Surrogate-model predictions for real and hypothetical materials (not calculations)

crystal & space group & system & method & remark & result \\
\hline
zinc germanium nitride (ZnGeN$_{2}$) & Pna2$_{1}$ & vacancy on the N sublattice (V$_{\mathrm{N}}$) & ML-r²SCAN with HSE06 band edges & further charges may be stable & transition level above valence band (0/-1) 3.04 eV \\
GeSe2 & P21/c & Al on Ge's site & ML-DD-RSH-CAM & further charges may be stable & transition level above valence band (+1/0) 0.45 eV \\
Zn2Si & Fm-3m & - & ML-PBEsol & - & formation energy 0.14 eV per atom \\
TaO$_{2}$(100) [P4$_{2}$/mnm]/InGaAs$_{2}$(112) [P$\bar{4}$m2] [zincblende (110)] & - & - & ML-r²SCAN+rVV10 & this method failed a lab check & work of separation 0.68 J/m² \\
GaAs$_{0.5625}$P$_{0.4375}$/In$_{0.5}$Al$_{0.5}$P heterostructure grown on GaAs(001) & - & - & ML-HSE06 + spin-orbit coupling & this method failed a lab check & electron barrier from the first layer into the second -0.11 eV \\
crystalline Hf$_{3}$VC$_{4}$ in contact with amorphous HfO$_{2}$ & - & - & ML-r2SCAN & a learned potential made the glass & unrelaxed work of separation 1.94 J/m² \\
YBS3 & Cmcm & (110) surface, from the bulk band edges & ML-HSE06 & - & ionization energy 6.55 eV \\
Ta2Co2Ni & P4/mbm & - & ML-r2SCAN & - & formation energy -0.15 eV per atom \\
Al$_{16}$CuZr$_{2}$ & R3m & - & ML-r2SCAN & - & shear modulus 48.0 GPa \\
CdMg$_{2}$O$_{3}$ & Immm & - & ML-r2SCAN & - & electron effective mass 0.31 electron masses \\
monolayer BiOBr on TaN(110) & - & - & ML-r²SCAN+rVV10 & - & unrelaxed work of separation 1.57 J/m² \\
CoZn in contact with amorphous ZrO$_{2}$ & - & - & ML-r2SCAN & a learned potential made the glass; this method failed a lab check & effective work function 3.86 eV \\
single-layer MoTe$_{2}$ contacted by CuZn(110) & - & - & ML-r²SCAN+rVV10 & - & unrelaxed work of separation 0.70 J/m² \\
interface between Li(110) and BaO(001) (rock salt type) & - & - & ML-r²SCAN+rVV10 with HSE06 band edges & - & electron barrier 0.25 eV \\
LuO$_{4}$N & I$\bar{4}$ & - & ML-r²SCANh & - & electronic permittivity 2.39 \\
a-K$_{30.9}$Y$_{15.7}$Ga$_{5.8}$O$_{47.6}$ & - & - & ML-r²SCAN+rVV10 & a learned potential made the glass & density 3.81 g/cm³ \\
Mg$_{0.25}$Zn$_{0.75}$O/Al$_{0.5}$Ga$_{0.5}$N heterostructure grown on AlN(10$\bar{1}$0) & - & - & ML-HSE06 + spin-orbit coupling & this method failed a lab check & hole barrier from the first layer into the second 0.28 eV \\
amorphous Si64N36 at 2.448 g/cm³ & - & - & ML-r2SCAN & a learned potential made the glass & static dielectric constant 12.4 \\
Mg$_{3}$Cu$_{2}$Ti$_{3}$ & Immm & - & ML-r2SCAN & - & predicted band gap 0.00 eV \\
amorphous Hf47La30Al23 oxide & - & - & ML-r²SCAN with HSE06's shift & a learned potential made the glass; this method failed a lab check & predicted Tauc gap 5.61 eV \\
PdBa in contact with amorphous SiO$_{2}$ & - & - & ML-r2SCAN & a learned potential made the glass; this method failed a lab check & effective work function 2.83 eV \\
Pt$_{3}$CaO$_{6}$ & Cmmm & substitutional N on the O site (N$_{\mathrm{O}}$), at the chemical potential limit most favorable to the defect & ML-r²SCAN with HSE06 band edges & further charges may be stable & formation energy with Fermi level in mid gap 2.22 eV \\
La3Nb8O24 & Amm2 & - & ML-r2SCAN & - & plasma frequency 1.51 eV \\
dysprosium iodate (Dy(IO$_{3}$)$_{3}$) & P2$_{1}$/c & substitutional N on the O site (N$_{\mathrm{O}}$) & ML-HSE06 & further charges may be stable; 4f levels left out & transition level above valence band (0/-1) 2.11 eV \\